Y3Zn3CuGa2 [P-62m] by ML-DFT (r2SCAN) -> plasma frequency 3.34 eV
amorphous Ge24Te55Sb21 by ML-r2SCAN+D3 (remark: a learned potential made the glass) -> predicted bandgap without tail states 0.95 eV